ML estimates for known or invented materials (not simulated directly):

Crystal & Symmetry & Functional & Plasma frequency [eV] \\
\hline
strontium magnesium platinum germanide (SrMg2PtGe) & No. 107 & ML-r²SCAN & 4.6 \\
TaNbCuNi2Ge & Fddd & ML-r²SCAN & 2.6 \\
Sc5TiNi6 intermetallic & No. 71 & ML-r²SCAN & 5.1 \\
MgZn3Sn intermetallic & No. 59 & ML-r²SCAN & 6.7 \\
lithium carbide (LiC6) & No. 194 & ML-r²SCAN & 5.8 \\
CaAu3In4 intermetallic & No. 166 & ML-r²SCAN & 5.7 \\
lanthanum rhodium silicide (La3Rh4Si4) & No. 71 & ML-r²SCAN & 3.1 \\
Ca2NiCuGa4 intermetallic & No. 38 & ML-r²SCAN & 4.7 \\